Estimated by a model fitted to DFT

cubic HfMo₂(110) grown on cubic Rb₃AuO(110)
functional: estimated r²SCAN+rVV10
remark: this method failed a lab check: work of separation
work of separation W_sep: 1.93 J/m²